These calculated values have been blurred a little, so none is exact.

Density functional theory with approximate r2SCAN+rVV10 puts the work of separation for a silver(001) coating on yttrium fluoride (010) (remark: this method failed a lab check: a work of adhesion's change between two substrates) at 0.46 J/m².
The table lists the approximate r2SCAN+rVV10 work of separation for CuPd(110) on WB(112) (α-MoB structure) as 4.20 J/m².
Going by approximate r2SCAN+rVV10, the work of separation for SnF3(111) with a lead(111) overlayer (remark: this method failed a lab check: work of separation) should be about 0.77 J/m².
We consider cadmium cyanamide (01-12) with a bismuth oxyfluoride (001) overlayer, for which the approximate r2SCAN+rVV10 work of separation is 0.27 J/m².
The table lists the approximate r2SCAN+rVV10 work of separation for Bi2TeO6(010) with a gallium phosphide (100) overlayer as 2.6 J/m².
We report the approximate r2SCAN+rVV10 work of separation for scandium oxide (110) with a ScAlN2(110) [wurtzite (10-10)] overlayer as 2.51 J/m².
